Estimated by a model fitted to DFT

At the ML-HSE06 level, zirconium at a zinc site next to a beryllium interstitial in ZnTe (F-43m) (remark: shallow levels aren't counted) shows a thermodynamic +4/+2 level above the valence band of 0.41 eV.

At the ML-predicted HSE06 level, the Be_Hf substitutional defect as a nearest neighbour of the Hf_i defect in monoclinic HfO2 (remark: shallow levels aren't counted) shows a -1/-2 level, VBM-referenced of 5.33 eV.

At the ML-estimated HSE06 level, a vacancy left by a missing Si atom directly beside one K atom in an interstitial position in low quartz (SiO2) (remark: shallow levels aren't counted) shows a -1/-2 level, VBM-referenced of 4.85 eV.

According to ML-HSE06, the Li_Zn-Mo_Zn pair in wurtzite ZnO (P63mc) (remark: shallow levels aren't counted) has a +2/+1 charge-state transition energy above the VBM of 1.3 eV.

At the estimated HSE06 level, the B_Ca-V_Ca complex in CaF2 (Fm-3m) (remark: shallow levels aren't counted) shows a +2/+1 level, VBM-referenced of 0.8 eV.

At the surrogate HSE06 level, the Mg-on-La substitution paired with one Na atom in an interstitial position at nearest-neighbour distance in hexagonal La2O3 (remark: shallow levels aren't counted) shows a +1/0 charge-state transition energy above the VBM of 0.68 eV.

At the surrogate HSE06 level, Y at a site normally held by Mo as a nearest neighbour of Re on the Mo sublattice in 2H-MoS2 (P63/mmc) (remark: shallow levels aren't counted) shows a ε(0/-1) referenced to the valence band edge of 0.23 eV.

At the ML-predicted HSE06 level, the Cl_Si substitutional defect adjacent to H at an interstitial site in silicon (remark: shallow levels aren't counted) shows a thermodynamic +1/0 level above the valence band of 0.8 eV.